Surrogate-model predictions

At the surrogate r²SCAN+rVV10 level, Amm2 KNbO3(100) on F-43m AlP(110) shows an interface separation energy of 0.43 J m-2.
At the surrogate r²SCAN+rVV10 level, ZnPdF<sub>6</sub>(0001) with a CuAu<sub>3</sub>(111) overlayer (remark: this method failed a lab check: work of separation) shows an interface separation energy of 1.37 J m-2.
According to surrogate r²SCAN+rVV10, RuAs<sub>2</sub>(010) with a Sn(110) overlayer (remark: this method failed a lab check: work of separation) has an interface separation energy of 1.42 J m-2.
According to surrogate r²SCAN+rVV10, CoSi<sub>2</sub>(111) with a ScNi<sub>2</sub>(110) overlayer has an interface separation energy of 4.35 J m-2.
According to surrogate r²SCAN+rVV10, a Mg(0001)/CaTiO<sub>3</sub>(100) stack (remark: this method failed a lab check: a work of adhesion's change between two substrates) has a work of interfacial separation per unit area of 0.92 J m-2.
At the surrogate r²SCAN+rVV10 level, I4/mcm CoSn2(100) on Fd-3m HfMo2(111) shows an interface separation energy of 3.78 J m-2.
At the surrogate r²SCAN+rVV10 level, SrBiO<sub>3</sub>(011) with a Ba<sub>2</sub>TiO<sub>4</sub>(010) overlayer shows an interface separation energy of 1.39 J m-2.
According to surrogate r²SCAN+rVV10, F-43m BN(110) on F-43m TmNiSb(110) has an interface separation energy of 1.43 J m-2.